Surrogate-model predictions

Within ML-predicted r2SCAN+rVV10, a Cmcm Fe<sub>3</sub>Al<sub>2</sub>Si<sub>4</sub>(010)/F-43m BN(110) stack (remark: this method failed a lab check: work of separation) is found to have a work of separation of 2.12 J/m².